Surrogate-model predictions

cubic ZrW2 (111)/cubic InSb (111)A interface / estimated r2SCAN+rVV10 (remark: this method failed a lab check: work of separation) / work of separation 3.2 J/m²
tetragonal InGaP2 (100) [zincblende (110)]/tetragonal Pb2ZrTiO6 (110) [perovskite (100)] interface / estimated r2SCAN+rVV10 / work of separation 0.8 J/m²
orthorhombic Cr3C2 (001)/cubic KMgH3 (100) interface / estimated r2SCAN+rVV10 (remark: this method failed a lab check: work of separation) / work of separation 1.1 J/m²
cubic HfIr3 (100)/triclinic CaGe2O5 (010) interface / estimated r2SCAN+rVV10 (remark: this method failed a lab check: work of separation) / work of separation 1.8 J/m²
hexagonal YSi2 (10-10)/rhombohedral Ba3Nb2O8 (01-12) interface / estimated r2SCAN+rVV10 (remark: this method failed a lab check: work of separation) / work of separation 0.6 J/m²
trigonal SrMg2As2 (0001)/hexagonal Na3As (0001) interface / estimated r2SCAN+rVV10 / work of separation 0.6 J/m²
orthorhombic HfSi (210)/tetragonal CaZnF4 (001) interface / estimated r2SCAN+rVV10 (remark: this method failed a lab check: work of separation) / work of separation 1.3 J/m²
Fm-3m CaO(100) on P4/nmm BaHfN2(001) / estimated r2SCAN+rVV10 / work of separation 0.5 J/m²
cubic LiGa (110)/cubic V (100) interface / estimated r2SCAN+rVV10 / work of separation 2.5 J/m²
monoclinic HfTe3 (001)/hexagonal Tm (0001) interface / estimated r2SCAN+rVV10 / work of separation 2.1 J/m²
cubic Pd (110)/cubic YH2 (110) interface / estimated r2SCAN+rVV10 / work of separation 3.6 J/m²
orthorhombic Y3Ge5 (011)/cubic NbRh3 (110) interface / estimated r2SCAN+rVV10 / work of separation 4.3 J/m²